glassy Zr₀.₆₅Hf₀.₂La₀.₀₉Si₀.₀₆O₁.₉₅₅ by ML-r2SCAN+rVV10 (remark: a learned potential made the glass) -> mean cation coordination number 6.4
glassy Zr₀.₄₄Ta₀.₃₇Hf₀.₁₉O₂.₁₈₅ by ML-r2SCAN+rVV10 (remark: a learned potential made the glass) -> mean cation coordination number 6.3
glassy Al₀.₆₇Bi₀.₃₃O₁.₅ by ML-r2SCAN+rVV10 (remark: a learned potential made the glass) -> mean cation coordination number 4.7
glassy In₀.₄₅Mg₀.₂₆Zn₀.₂₃Ga₀.₀₆O₁.₂₅₅ by ML-r2SCAN+rVV10 (remark: a learned potential made the glass) -> mean cation coordination number 5.0